Estimates for ideal, clean interfaces

* Hf2S(0001) on top of NbPd3(112): surrogate r2SCAN+rVV10 W_sep 4.28 J m⁻²
* Fm-3m Pd(111) on Pm-3m TmIn3(110): surrogate r2SCAN+rVV10 W_sep 3.46 J m⁻²